Estimated by a model fitted to DFT

Compound, Symmetry, Case, Method, Result
HfO2, Pca21, C on O's site next to Na on Hf's site, ML-predicted HSE06, energy released by the reaction C_O(+4) + Na_Hf(-3) → C_O–Na_Hf(+1) 3.62 eV
β-SiC, -, nearest-neighbor pair of O at a C site and N at a Si site, estimated HSE06, "complex binding energy, N_Si(+1) + O_C(+2) → N_Si–O_C(+3) -0.34 eV"